V_Mg in KYMgCdSe2S2 (#160) was studied in ML-HSE06 (remark: further charges may be stable), where its (0/-1) defect level above the top of the valence band equals 0.68 eV.
Within ML-HSE06, Nb_i in ScNbO4 (scandium niobium oxide) (#30) (remark: further charges may be stable) is found to have a (0/-1) defect level above the top of the valence band of 4.30 eV.
Within ML-r2SCAN with HSE06 band edges, N_O in Ca6HfO8 (calcium hafnium oxide) (#225) (remark: further charges may be stable) is found to have a (0/-1) defect level above the top of the valence band of 2.46 eV.
V on Be's site in Be4Te3Se (P-43m) was studied in ML-HSE06 (remark: further charges may be stable), where its (0/-1) defect level above the top of the valence band equals 2.48 eV.
Si_Al in CdAlSbTe (#160) was studied in ML-HSE06 (remark: further charges may be stable), where its (0/-1) defect level above the top of the valence band equals 1.66 eV.
V_Co in LuCoO3 (lutetium cobalt oxide) (#15) was studied in ML-HSE06 (remark: further charges may be stable), where its (0/-1) defect level above the top of the valence band equals 1.07 eV.
Within ML-r2SCAN with HSE06 band edges, C on O's site in CaBAsO5 (P21/c) (remark: further charges may be stable) is found to have a (0/-1) defect level above the top of the valence band of 3.63 eV.
Al_Ge in Hg2GeO4 (#70) was studied in ML-HSE06 (remark: further charges may be stable), where its (0/-1) defect level above the top of the valence band equals 0.58 eV.
Within ML-HSE06, Li on Hg's site in Cu2HgTeSeS3 (Cm) (remark: further charges may be stable) is found to have a (0/-1) defect level above the top of the valence band of 0.02 eV.
Within ML-r2SCAN with HSE06 band edges, Fe on Si's site in Cu2CdSiSeS3 (Cm) (remark: further charges may be stable) is found to have a (0/-1) defect level above the top of the valence band of 0.72 eV.
Within ML-r2SCAN with HSE06 band edges, Si_B in Ag2GaBS4 (#82) (remark: further charges may be stable) is found to have a (0/-1) defect level above the top of the valence band of 2.40 eV.
Within ML-r2SCAN with HSE06 band edges, Be_Al in In4Al4SbAs7 (#1) (remark: further charges may be stable) is found to have a (0/-1) defect level above the top of the valence band of 0.04 eV.
Mg on Ta's site in BaTaF7 (Pa-3) was studied in ML-DD-RSH-CAM (remark: further charges may be stable), where its (0/-1) defect level above the top of the valence band equals 4.51 eV.
Within ML-DD-RSH-CAM, Mg_Ga in Ag2GaInS4 (silver gallium indium sulfide) (#82) (remark: further charges may be stable) is found to have a (0/-1) defect level above the top of the valence band of 0.25 eV.
Within ML-HSE06, Li on Mg's site in MgCdTe2 (P3m1) (remark: further charges may be stable) is found to have a (0/-1) defect level above the top of the valence band of 0.16 eV.
V_O in LiTiO2 (lithium titanium oxide) (#12) was studied in ML-r2SCAN with HSE06 band edges (remark: further charges may be stable), where its (0/-1) defect level above the top of the valence band equals 1.97 eV.
Nb on Mo's site in ZnMoO4 (P2/c) was studied in ML-HSE06 (remark: further charges may be stable), where its (0/-1) defect level above the top of the valence band equals 0.80 eV.
Within ML-r2SCAN with HSE06 band edges, S_N in SrC2O2N2 (#161) (remark: further charges may be stable) is found to have a (0/-1) defect level above the top of the valence band of 5.00 eV.
Within ML-HSE06, Sr_Zr in Sr6ZrSe8 (strontium zirconium selenide) (#225) (remark: further charges may be stable) is found to have a (0/-1) defect level above the top of the valence band of 0.30 eV.
Within ML-HSE06, S_F in trigonal K2GeF6 (remark: further charges may be stable) is found to have a (0/-1) defect level above the top of the valence band of 5.59 eV.
Within ML-HSE06, v_Ag in AgGaSe2 (silver gallium selenide) (#122) (remark: further charges may be stable) is found to have a (0/-1) defect level above the top of the valence band of 0.03 eV.
Pr_i in PrOBr (#129) was studied in ML-HSE06 (remark: further charges may be stable; 4f levels left out), where its (0/-1) defect level above the top of the valence band equals 4.72 eV.
V_Sb in ScPdSb (scandium palladium antimonide) (#216) was studied in ML-HSE06 (remark: further charges may be stable), where its (0/-1) defect level above the top of the valence band equals 0.23 eV.
Within ML-r2SCAN with HSE06 band edges, Mn on Mg's site in BaMgF4 (Cmc21) (remark: further charges may be stable) is found to have a (0/-1) defect level above the top of the valence band of 8.16 eV.